Estimates, from a fitted model

# ML-estimated volume per atom [Å³]; ML-estimated formation enthalpy [eV per atom]; ML-estimated characteristic Debye temperature [kelvin]; ML-estimated melting temperature [K]
Na$_3$B$_6$BrO$_{10}$ [R3m] = 11.80, -2.57, 510, 1124
Sr$_3$Ta$_5$NO$_{14}$ = 13.18, -3.12, 440, 2080
Al3Ag7 = 16.44, -0.09, 270, 1030
Sm$_3$O$_4$ = 15.19, -3.78, 360, 2613
K$_5$SiBi$_3$ = 37.5, -0.45, 140, 881
Sr$_4$NaAl$_2$B$_8$Cl$_3$O$_{18}$ = 12.76, -2.96, 470, 1450
AlAs$_2$Nd = 22.7, -1.10, 310, 1729
Y3Rh5O12 = 11.60, -2.14, 470, 2029
La$_3$MoRhO$_9$ = 13.30, -2.87, 370, 1870
YbAl = 24.2, -0.41, 250, 1253
Ca$_3$Ge$_{16}$Ni$_4$ = 18.06, -0.31, 310, 969
Co$_6$Te$_3$Br$_2$O$_{12}$ = 14.83, -1.21, 300, 1358
AsNiSiAu = 15.77, -0.23, 240, 981
Pr$_6$BN$_3$O$_6$ = 15.04, -2.91, 360, 1935
SrTeAs = 30.3, -1.19, 210, 1389
TaCO3F = 14.31, -2.30, 260, 946